Estimates from a network trained on simulations for materials that may not exist (not simulated directly).

ML-r2SCAN meta-GGA run on Zr3Ir2Al [P4/mmm] finished: cohesive energy with spin-orbit coupling = 6.3 eV/atom
ML-r2SCAN meta-GGA run on MoPd2Ta5W2 [I4/m] finished: cohesive energy with spin-orbit coupling = 6.9 eV/atom
ML-r2SCAN meta-GGA run on Sn16Hg3PtRh4 [P-42m] finished: cohesive energy with spin-orbit coupling = 3.4 eV/atom
ML-r2SCAN meta-GGA run on La7Te [Cmcm] finished: cohesive energy with spin-orbit coupling = 4.0 eV/atom
ML-r²SCAN+rVV10 run on LaBiSbPd [C2/m] finished: cohesive energy with spin-orbit coupling = 4.2 eV/atom
ML-r²SCAN+rVV10 run on La5P4Pb [I4/m] finished: cohesive energy with spin-orbit coupling = 5.4 eV/atom
ML-r2SCAN meta-GGA run on CoFeGaLa4 [Cmcm] finished: cohesive energy with spin-orbit coupling = 4.0 eV/atom
ML-r2SCAN meta-GGA run on Cu17Ir12Ru6Si3Ti8 [P4/mmm] finished: cohesive energy with spin-orbit coupling = 5.4 eV/atom